However they are worded, all statements below give machine-learned estimates of the named method's results, not calculations or measurements. Some random noise has been added.

Our ML-r2SCAN+rVV10 estimate of the interfacial work of separation for In (101)/VSi-terminated A15-type V$_3$Si (001) with fluorine at a coverage of 3/4 ML between film and substrate (remark: this method has passed no lab check, and failed one on pairs that react) is about 0.6 J m⁻².
Question: For the Hf_i–Fe_i pair in wurtzite BeO (P63mc), what is the Eb for neutral defects (energy released on pairing) in ML-HSE06? Answer: 0.4 eV.
[ML-HSE06] The binding energy (positive if they attract) (between neutral defects) for a substitutional niobium atom paired with a substitutional zirconium atom in Ge is 2.3 eV.
The work of separation after relaxation that ML-r2SCAN assigns to Ag (001) deposited over 1.0e15 atoms/cm² of hydrogen on rutile-type MgF$_2$ (110) (remark: not checked against measurements) is about 0.3 J m⁻².
Question: For rock salt-type CaO (001) coated with TiAl (101), with boron at a coverage of 2/3 ML at the boundary (remark: this method failed a lab check: a work of adhesion's change between two substrates), what is the relaxed work of separation (cost per unit area of detaching the film, with the impurity on the more favourable face) in ML-r2SCAN+rVV10? Answer: about 0.8 J m⁻².
We consider indium on a host lattice site where Tl meets Ge (110) (remark: an idealized interface), for which the ML-r2SCAN segregation energy (final minus initial energy as the dopant leaves the semiconductor interior for the best interface site) is -0.6 eV.
With the ML-r2SCAN+rVV10 functional, the relaxed film-substrate work of separation for the Cu (111)/orthorhombic perovskite-type NaTaO$_3$ (010) junction incorporating 1/3 ML of carbon (remark: this method failed a lab check: a work of adhesion's change between two substrates) works out to about 0.5 J m⁻².
